- SnI₄O₁₂ [P-1, No. 2]: ML-r2SCAN estimated band-gap energy 3.4 eV
- AlSb₀.₁₂₅As₀.₈₇₅/Mg₀.₅Zn₀.₅Se on InP(001): ML-HSE06 with spin–orbit coupling (remark: this method failed a lab check) valence band step from the second layer to the first layer 1.2 eV
- Hf3Si2 on AlN(0001): ML-r2SCAN interface energy E_int 2.2 J m-2
- Au₄Pd₃Y₂ [C2/m, No. 12]: ML-r2SCAN unscreened plasma frequency 4.3 eV
- TaYbLa₂H₁₁ [Fm-3m, No. 225]: ML-r2SCAN estimated band-gap energy 0.0 eV
- Al₀.₇₅Si₀.₁₉Zr₀.₀₆O₁.₆₃ glass: ML-HSE06 (remark: a learned potential made the glass) estimated E_gap (incl. tail states) 5.4 eV
- WScGdO₆ [P321, No. 150]: ML-r2SCAN hole effective mass 6 m0
- titanium monoselenide on top of silicon(001), with S segregated at the interface: ML-r2SCAN with HSE06 band edges (remark: this method failed a lab check) Schottky barrier height for electrons 0.5 eV
- AgNa₂As [Cmcm, No. 63]: ML-r2SCAN modulus of rigidity (G) 18 GPa
- (100)-oriented V₂AlO₆ surface [Pmma, No. 51], from the bulk band edges: ML-r2SCAN+U ionization potential 6.9 eV
- Sc₆Ca₃Li₂As₂O₁₀ [Pnma, No. 62]: ML-HSE06 estimated band-gap energy 1.7 eV
- Ag3Sb on AlN(0001): ML-r2SCAN with HSE06 band edges (remark: this method failed a lab check) Schottky barrier height for electrons 2.0 eV
- C4H12O10Ca [P-1]: ML-r2SCAN+rVV10 electron effective mass 7 m0
- SnCr₂BaS₅ [P-1, No. 2]: ML-r2SCAN and r2SCAN+rVV10 ion-clamped dielectric constant 8
- Ca2Pd4Ge3As [P-4m2]: ML-r2SCAN bulk modulus 99 GPa
- GaEr₄Te₂ [Cmcm, No. 63]: ML-PBEsol electrical resistivity at 300 K 112 uOhm cm
- (001)-oriented BaCl₂ surface [Pnma, No. 62], from the bulk band edges: ML-r2SCAN ionization potential 6.6 eV
- LaMgGe2 [P6/mmm]: ML-r2SCAN modulus of rigidity (G) 40 GPa
- GaSb₀.₅As₀.₅/Al₀.₉₃₇₅In₀.₀₆₂₅As on GaAs(001): ML-HSE06 with spin–orbit coupling (remark: this method failed a lab check) conduction band step from the first layer to the second layer -0.1 eV
- silicon-boron-nitrogen-hydrogen glass (41 at.% Si, 22 at.% B, 17 at.% N and 20 at.% H, mass density 2.253 g cm⁻³): ML-r2SCAN (remark: a learned potential made the glass) dielectric constant κ (static) 13
- Y₄ZnN₃ [P6₃/mmc, No. 194], neutral vacant Zn site (VZn), Zn-rich: ML-r2SCAN E_form 1.1 eV
- Zn₀.₃₃W₀.₂₉Sn₀.₂₆Ge₀.₁₂O₁.₉₆ glass: ML-r2SCAN with HSE06's shift (remark: a learned potential made the glass; this method failed a lab check) estimated Tauc-plot optical bandgap 3.9 eV
- Al₀.₂₅In₀.₇₅As/Ga₀.₆₂₅In₀.₃₇₅As on In₀.₂₅Ga₀.₇₅As(001): ML-HSE06 with spin–orbit coupling (remark: this method failed a lab check) valence band step from the second layer to the first layer 0.0 eV
- Hf2IrRu [Cmcm], (113) surface: ML-r2SCAN E_surf 2.2 J m-2